Predictions of a model fitted to DFT for materials that may not exist.

| crystal | symmetry | theory | remark | result |
|---|---|---|---|---|
| molybdenum digermanide (001) (Pnma) contact on Sb$_{2}$Te$_{2}$Se(0001) (R-3m) | - | ML-r2SCAN+rVV10 with HSE06 band edges | this method failed a lab check | n-type Schottky barrier -0.26 eV |
| monoclinic MoWO$_{6}$ | P2$_{1}$/m | ML-r2SCAN+U | - | electron effective mass m* 0.62 m0 |